Task: estimate the ML-r2SCAN+rVV10 with HSE06 band edges result for the Ru(0001)–rutile-type TiO2(110) interface.
Answer: electron barrier 0.52 eV

Task: estimate the ML-r2SCAN+rVV10 with HSE06 band edges result for the Cu(111)–corundum-type In2O3(01−12) interface.
Answer: electron barrier -0.03 eV

Task: estimate the ML-r2SCAN+rVV10 with HSE06 band edges result for the Re(0001)–NaCl(001) interface.
Answer: electron barrier 2.85 eV

Task: estimate the ML-r2SCAN+rVV10 with HSE06 band edges result for the Ta(110)–SnO2(101) interface.
Answer: electron barrier -0.31 eV

Task: estimate the ML-r2SCAN+rVV10 with HSE06 band edges result for the Cr(110)–MgCO3(10−14) interface.
Answer: electron barrier 2.33 eV

Task: estimate the ML-r2SCAN+rVV10 with HSE06 band edges result for the Pd(111)–baddeleyite-type HfO2(001) interface.
Answer: electron barrier 2.29 eV

Task: estimate the ML-r2SCAN+rVV10 with HSE06 band edges result for the Tl(0001)–LiF(110) interface.
Answer: electron barrier 5.68 eV

Task: estimate the ML-r2SCAN+rVV10 with HSE06 band edges result for the TiN(001)–MgCO3(10−14) interface.
Answer: electron barrier 1.39 eV

Task: estimate the ML-r2SCAN+rVV10 with HSE06 band edges result for the Ce(111)–PbWO4(101) interface.
Answer: electron barrier 0.99 eV

Q: What does ML-r2SCAN+rVV10 with HSE06 band edges give for the Ru(0001)–Si2N2O(010) interface?
A: The electron barrier is 4.25 eV.

Task: estimate the ML-r2SCAN+rVV10 with HSE06 band edges result for the CuPd(110)–tetragonal zirconia-type HfO2(001) interface.
Answer: electron barrier 2.07 eV

Task: estimate the ML-r2SCAN+rVV10 with HSE06 band edges result for the Zn(0001)–rutile-type GeO2(100) interface.
Answer: electron barrier -0.23 eV

Q: What does ML-r2SCAN+rVV10 with HSE06 band edges give for the Cu(111)–brookite-type TiO2(110) interface?
A: The electron barrier is 0.41 eV.

Task: estimate the ML-r2SCAN+rVV10 with HSE06 band edges result for Ag(001) on LiYF4(112) (scheelite structure).
Answer: electron barrier 3.87 eV

Task: estimate the ML-r2SCAN+rVV10 with HSE06 band edges result for the Re(0001)–Y2Si2O7(110) interface.
Answer: electron barrier 2.33 eV

Q: What does ML-r2SCAN+rVV10 with HSE06 band edges give for the RuAl(110)–B2O3(01−11) interface?
A: The electron barrier is 3.31 eV.